* non-crystalline Ge17Si33Te50 (at.%): ML-r²SCAN with HSE06's shift (remark: a learned potential made the glass; this method failed a lab check) estimated E_g (Tauc) 0.88 eV
* amorphous Sb28Ge11Se25Te36: ML-r²SCAN with HSE06's shift (remark: a learned potential made the glass; this method failed a lab check) estimated E_g (Tauc) 0.88 eV
* non-crystalline La0.68Al0.32O0.6N0.6: ML-r²SCAN with HSE06's shift (remark: a learned potential made the glass; this method failed a lab check) estimated E_g (Tauc) 3.00 eV
* amorphous Ge41Si6Sn9S44: ML-r²SCAN with HSE06's shift (remark: a learned potential made the glass; this method failed a lab check) estimated E_g (Tauc) 0.81 eV
* amorphous Hf55Zn45 oxide: ML-r²SCAN with HSE06's shift (remark: a learned potential made the glass; this method failed a lab check) estimated E_g (Tauc) 4.54 eV
* a-SiAlO$_x$N$_y$ (Si:Al = 97:3, O:N = 80:20): ML-r²SCAN with HSE06's shift (remark: a learned potential made the glass; this method failed a lab check) estimated E_g (Tauc) 5.88 eV
* amorphous Si69Mg31 oxide: ML-r²SCAN with HSE06's shift (remark: a learned potential made the glass; this method failed a lab check) estimated E_g (Tauc) 6.28 eV
* non-crystalline (HfO2)0.85(TiO2)0.07(SiO2)0.08: ML-r²SCAN with HSE06's shift (remark: a learned potential made the glass; this method failed a lab check) estimated E_g (Tauc) 4.52 eV
* non-crystalline Al0.67Hf0.33O1.543N0.081: ML-r²SCAN with HSE06's shift (remark: a learned potential made the glass; this method failed a lab check) estimated E_g (Tauc) 5.23 eV
* non-crystalline B0.51Mg0.35Ba0.14O0.502N0.502: ML-r²SCAN with HSE06's shift (remark: a learned potential made the glass; this method failed a lab check) estimated E_g (Tauc) 4.19 eV
* non-crystalline Si0.78B0.12Al0.1O1.519N0.247: ML-r²SCAN with HSE06's shift (remark: a learned potential made the glass; this method failed a lab check) estimated E_g (Tauc) 6.21 eV
* non-crystalline Ge33As38Te29 (at.%): ML-r²SCAN with HSE06's shift (remark: a learned potential made the glass; this method failed a lab check) estimated E_g (Tauc) 0.49 eV